CuHg3I2Br6 (P321) by ML-r2SCAN+U+rVV10 => SOC-corrected formation energy -0.47 eV/atom
Zn3Sn6Pt2Au4 (P-1) by ML-r2SCAN => SOC-corrected formation energy -0.21 eV/atom
Eu2Pd2O7 (Fd-3m) by ML-r2SCAN => SOC-corrected formation energy -1.82 eV/atom
F2PtZn3 (P4/mmm) by ML-r2SCAN => SOC-corrected formation energy -1.40 eV/atom